| Crystal | Symmetry | Theory | High-frequency dielectric constant |
|---|---|---|---|
| KSbTe3O12·H2O | P1, triclinic | ML-DFT-HSE06 | 3.36 |
| BiK3LaO6Y | P-1, triclinic | ML-r2SCAN and HSE06 | 3.66 |
| Al3CuS7Si2Te2 | I4_1md, tetragonal | ML-DFT-HSE06 | 5.13 |
| HgO8PuTe2 | C2/m, monoclinic | ML-DFT-r2SCAN | 4.58 |
| BaLu2O7Y2 | Pma2, orthorhombic | ML-DFT-HSE06 | 3.81 |
| Cs4MnAs2S8 | P-1 | ML-r2SCAN and r2SCAN+rVV10 | 4.00 |
| sodium orthogermanate (Na4GeO4) | P-1, triclinic | ML-DFT-r2SCAN | 2.56 |
| HoKTe4 | P4/nbm, tetragonal | ML-DFT-HSE06 | 8.4 |